Estimates from a network trained on simulations for materials that may not exist (not simulated directly):

amorphous Cu34Mo66 / ML-r2SCAN (remark: a learned potential made the glass) / ΔE_form: 0.34 eV/atom
amorphous As41Sn12Sb6Se41 / ML-r2SCAN+rVV10 (remark: a learned potential made the glass) / ΔE_form: -0.07 eV/atom
amorphous Si24Ge18S58 / ML-r2SCAN+rVV10 (remark: a learned potential made the glass) / ΔE_form: -0.44 eV/atom
amorphous Zr56Si44 oxide / ML-r2SCAN+rVV10 (remark: a learned potential made the glass) / ΔE_form: -3.32 eV/atom
amorphous 38.7Al2O3–22.6Ta2O5–38.7HfO2 (mol%) / ML-r2SCAN+rVV10 (remark: a learned potential made the glass) / ΔE_form: -3.28 eV/atom
amorphous As29Ge42Se29 / ML-r2SCAN+rVV10 (remark: a learned potential made the glass) / ΔE_form: -0.01 eV/atom
amorphous Si0.78La0.22O0.756N0.756 / ML-r2SCAN+rVV10 (remark: a learned potential made the glass) / ΔE_form: -2.16 eV/atom
amorphous Y61Mo32Hf7 oxide / ML-r2SCAN+rVV10 (remark: a learned potential made the glass) / ΔE_form: -3.30 eV/atom
amorphous Nb50H40Si10 (2.372 g/cm3) / ML-r2SCAN+rVV10 (remark: a learned potential made the glass) / ΔE_form: -0.10 eV/atom
amorphous 37.9In2O3–44.1SnO2–17.9SiO2 (mol%) / ML-r2SCAN+rVV10 (remark: a learned potential made the glass) / ΔE_form: -1.93 eV/atom
amorphous Si0.54Y0.26Al0.2O1.244N0.351 / ML-r2SCAN+rVV10 (remark: a learned potential made the glass) / ΔE_form: -2.81 eV/atom
amorphous Nb37Si23Zn22Hf18 oxide / ML-r2SCAN+rVV10 (remark: a learned potential made the glass) / ΔE_form: -2.85 eV/atom
amorphous As30Sb34Se36 / ML-r2SCAN+rVV10 (remark: a learned potential made the glass) / ΔE_form: -0.03 eV/atom
amorphous La0.48B0.46Sc0.06O0.371N0.753 / ML-r2SCAN+rVV10 (remark: a learned potential made the glass) / ΔE_form: -2.11 eV/atom
amorphous 54Al2O3–46Bi2O3 (mol%) / ML-r2SCAN+rVV10 (remark: a learned potential made the glass) / ΔE_form: -2.34 eV/atom
amorphous 87ZnO–9Ga2O3–4Al2O3 (mol%) / ML-r2SCAN+rVV10 (remark: a learned potential made the glass) / ΔE_form: -1.76 eV/atom
amorphous Sb51As25Ti7Se17 / ML-r2SCAN+rVV10 (remark: a learned potential made the glass) / ΔE_form: -0.06 eV/atom
amorphous N78Hf22 oxide / ML-r2SCAN+rVV10 (remark: a learned potential made the glass) / ΔE_form: -1.69 eV/atom
amorphous Ta65B30P5 / ML-r2SCAN (remark: a learned potential made the glass) / ΔE_form: -0.28 eV/atom
amorphous 63SrO–26.7Al2O3–10.3B2O3 (mol%) / ML-r2SCAN+rVV10 (remark: a learned potential made the glass) / ΔE_form: -3.16 eV/atom
amorphous Al62La38 oxide / ML-r2SCAN+rVV10 (remark: a learned potential made the glass) / ΔE_form: -3.46 eV/atom
amorphous Ge11Se41S48 / ML-r2SCAN+rVV10 (remark: a learned potential made the glass) / ΔE_form: -0.01 eV/atom
amorphous Ge14S75Ag11 / ML-r2SCAN+rVV10 (remark: a learned potential made the glass) / ΔE_form: -0.03 eV/atom
amorphous Hf0.39La0.23Al0.2Zr0.18O1.046N0.492 / ML-r2SCAN+rVV10 (remark: a learned potential made the glass) / ΔE_form: -2.95 eV/atom
amorphous Si70Hf30 oxynitride with 48% N / ML-r2SCAN+rVV10 (remark: a learned potential made the glass) / ΔE_form: -2.18 eV/atom
amorphous 87.6GeO2–12.4Ga2O3 (mol%) / ML-r2SCAN+rVV10 (remark: a learned potential made the glass) / ΔE_form: -1.75 eV/atom
amorphous 70.1SiO2–27.3B2O3–2.6P2O5 (mol%) / ML-r2SCAN+rVV10 (remark: a learned potential made the glass) / ΔE_form: -2.77 eV/atom
amorphous 96Sc2O3–4Nb2O5 (mol%) / ML-r2SCAN+rVV10 (remark: a learned potential made the glass) / ΔE_form: -3.74 eV/atom
amorphous Ni37Mo24Al24Sb15 / ML-r2SCAN (remark: a learned potential made the glass) / ΔE_form: -0.09 eV/atom
amorphous Ti46W43Zr11 / ML-r2SCAN (remark: a learned potential made the glass) / ΔE_form: 0.22 eV/atom
amorphous Fe87B10W3 / ML-r2SCAN (remark: a learned potential made the glass) / ΔE_form: 0.12 eV/atom
amorphous Si71B18Cu7Fe4 oxynitride with 58% N / ML-r2SCAN+rVV10 (remark: a learned potential made the glass) / ΔE_form: -1.64 eV/atom